Output of a DFT surrogate for possibly hypothetical materials

Co₂MgSr (Pnma) by ML-r²SCAN => square root of the mean-square Fermi velocity 2.7 ×10⁵ m/s
PdZn₂Ca₇ (P1̄) by ML-r²SCAN => square root of the mean-square Fermi velocity 3.3 ×10⁵ m/s
Zn₃Ba₃As₂ (Cmcm) by ML-r²SCAN => square root of the mean-square Fermi velocity 2.8 ×10⁵ m/s
Mg3Ni4Cu7 (C2/m) by ML-r²SCAN => square root of the mean-square Fermi velocity 5.0 ×10⁵ m/s
Co₂FeEr₂ (Immm) by ML-r²SCAN => square root of the mean-square Fermi velocity 2.7 ×10⁵ m/s
IrGa₃In₂Mg₃La (Cm) by ML-r²SCAN => square root of the mean-square Fermi velocity 6.4 ×10⁵ m/s
Nb₂Sr₃O₇ (P4/mbm) by ML-r2SCAN+rVV10 => square root of the mean-square Fermi velocity 5.5 ×10⁵ m/s
Cu₂Nb₃Ti₂ (I4/mmm) by ML-r²SCAN => square root of the mean-square Fermi velocity 3.5 ×10⁵ m/s
MgRhAl5 (P4/mmm) by ML-r²SCAN => square root of the mean-square Fermi velocity 7.8 ×10⁵ m/s
Ti3AlZn2Ga3 (C2/m) by ML-r²SCAN => square root of the mean-square Fermi velocity 3.4 ×10⁵ m/s
AuPd₄Na₂As₃ (P4̄m2) by ML-r²SCAN => square root of the mean-square Fermi velocity 5.3 ×10⁵ m/s
La8Cr6Ga7SiGe (P-62m) by ML-r²SCAN => square root of the mean-square Fermi velocity 2.3 ×10⁵ m/s
MnNiZn (I4mm) by ML-r²SCAN => square root of the mean-square Fermi velocity 7.7 ×10⁵ m/s
Al₆Zr₃LaCN₄ (P3̄m1) by ML-r²SCAN => square root of the mean-square Fermi velocity 5.6 ×10⁵ m/s
SnAu₅Si (P4/mmm) by ML-r²SCAN => square root of the mean-square Fermi velocity 10 ×10⁵ m/s
Ni7Ag (Cmmm) by ML-r²SCAN => square root of the mean-square Fermi velocity 3.8 ×10⁵ m/s
Rh₆Cu₅Sc (Cmmm) by ML-r²SCAN => square root of the mean-square Fermi velocity 3.0 ×10⁵ m/s
YMg2Sb2 (Cmcm) by ML-r2SCAN+rVV10 => square root of the mean-square Fermi velocity 7.1 ×10⁵ m/s
Zn₉Fe₂Ti (P4/mmm) by ML-r²SCAN => square root of the mean-square Fermi velocity 3.5 ×10⁵ m/s
Mo₃MgSi₂ (C2/m) by ML-r²SCAN => square root of the mean-square Fermi velocity 3.0 ×10⁵ m/s
Zn₅Au₂Ag (I4/mmm) by ML-r²SCAN => square root of the mean-square Fermi velocity 14 ×10⁵ m/s
CuHg₃Ba₈ (R3̄m) by ML-r2SCAN+rVV10 => square root of the mean-square Fermi velocity 2.8 ×10⁵ m/s
Mg6V6In (Immm) by ML-r²SCAN => square root of the mean-square Fermi velocity 2.7 ×10⁵ m/s
InHg₂CuS₄ (I4̄) by ML-r2SCAN+rVV10 => square root of the mean-square Fermi velocity 3.9 ×10⁵ m/s
Ru₅V₄Sc (P4/mmm) by ML-r²SCAN => square root of the mean-square Fermi velocity 2.9 ×10⁵ m/s
MgCaSi2 (Cmcm) by ML-r²SCAN => square root of the mean-square Fermi velocity 6.1 ×10⁵ m/s
Pd₂₆Fe₆Mn₅Ba (P6/mmm) by ML-r²SCAN => square root of the mean-square Fermi velocity 4.0 ×10⁵ m/s
Sc15CoSi9Pt8 (R3) by ML-r²SCAN => square root of the mean-square Fermi velocity 2.4 ×10⁵ m/s
Pt₂Ga₁₅Zn₃TaBa₂ (P4/mmm) by ML-r²SCAN => square root of the mean-square Fermi velocity 6.5 ×10⁵ m/s
Cu₂Au₅Al (Pbam) by ML-r²SCAN => square root of the mean-square Fermi velocity 10 ×10⁵ m/s
Rh₄RaO₈ (R3̄m) by ML-r²SCAN => square root of the mean-square Fermi velocity 1.6 ×10⁵ m/s
RuBiPO (P4/nmm) by ML-r²SCAN => square root of the mean-square Fermi velocity 5.5 ×10⁵ m/s